Estimates for ideal, clean interfaces

Within estimated r2SCAN+rVV10, a film of cubic ZrRu(110) on rhombohedral AlF₃(011̄2) (remark: this method failed a lab check: work of separation) is found to have a work of separation of 1.04 J m⁻².
Within estimated r2SCAN+rVV10, a film of tetragonal Ca₄As₂O(001) on rhombohedral Ga₃PO₇(112̄0) is found to have a work of separation of 2.57 J m⁻².
Nb(110) on YAlO3(100) (orthorhombic perovskite structure) was studied in estimated r2SCAN+rVV10 (remark: this method failed a lab check: a work of adhesion's change between two substrates), where its work of separation equals 1.89 J m⁻².
a film of trigonal HfTe₂(0001) on cubic Ca₃SnO(110) was studied in estimated r2SCAN+rVV10 (remark: this method failed a lab check: work of separation), where its work of separation equals 0.85 J m⁻².
Within estimated r2SCAN+rVV10, Fd-3m CoCr2O4(100) on I4/mcm SrS2(112) is found to have a work of separation of 1.7 J m⁻².
Within estimated r2SCAN+rVV10, a film of orthorhombic HfSi₂(021) on hexagonal Tm(101̄0) is found to have a work of separation of 3.31 J m⁻².
Cmcm YGe3(010) on P63/mmc Tm(10-10) was studied in estimated r2SCAN+rVV10, where its work of separation equals 3.28 J m⁻².
a film of hexagonal Ru(101̄0) on cubic RuAl(100) was studied in estimated r2SCAN+rVV10, where its work of separation equals 5.46 J m⁻².
Within estimated r2SCAN+rVV10, a film of orthorhombic Zr₂Se(100) on tetragonal La₂O₂Te(101) (remark: this method failed a lab check: work of separation) is found to have a work of separation of 0.71 J m⁻².
Within estimated r2SCAN+rVV10, Cmcm ZrSi(001) on I4/mmm Sr4As2O(001) (remark: this method failed a lab check: work of separation) is found to have a work of separation of 1.21 J m⁻².
Within estimated r2SCAN+rVV10, a film of hexagonal NbN(101̄0) on tetragonal PbTiO₃(210) (remark: this method failed a lab check: work of separation) is found to have a work of separation of 1.12 J m⁻².
Within estimated r2SCAN+rVV10, a film of orthorhombic Pt₂Ge₃(100) on tetragonal PrOI(001) (remark: this method failed a lab check: work of separation) is found to have a work of separation of 0.37 J m⁻².